compound, symmetry, system, method, remark, result
Zn(0001)/NaTaO3(001) interface, -, -, ML-r²SCAN+rVV10 with HSE06 band edges, -, electron barrier 0.1 eV
amorphous Si78H22 at 2.240 g/cm³, -, -, ML-r²SCAN+rVV10, a learned potential made the glass, Young's modulus 97 GPa
BS2, P21/c, H in an interstitial position (H_i), ML-r²SCAN+rVV10 with HSE06 band edges, further charges may be stable, transition level above valence band (0/-1) 1.6 eV
Pt, Fm-3m, dilute Hf solute, ML-DFT-r2SCAN, -, heat of solution from its element -4.5 eV